Approximate values: calculated results with some random noise added.

Note on Pm-3m ThTe(100) on P4/nmm WO3(001) (remark: this method failed a lab check: work of separation): work of separation W_sep with approximate r²SCAN+rVV10 is 4.27 J/m^2.
The entry for PtSi(101)/PtO2(010) (remark: this method failed a lab check: work of separation) records the approximate r²SCAN+rVV10 work of separation W_sep as about 3.18 J/m^2.
The entry for WSi2(101)/ZrCoBi(110) (remark: this method failed a lab check: work of separation) records the approximate r²SCAN+rVV10 work of separation W_sep as about 2.1 J/m^2.
For a system consisting of Ga(100)/GeSe(100) (remark: this method failed a lab check: work of separation), the approximate r²SCAN+rVV10 work of separation W_sep is 0.44 J/m^2.
Our approximate r²SCAN+rVV10 estimate of the work of separation W_sep for La(111) on Ti2N(101) (anti-rutile structure) is 2.33 J/m^2.
In the case of LaN(100)/rhombohedral Al2O3(11-23), the work of separation W_sep from approximate r²SCAN+rVV10 is 2.15 J/m^2.
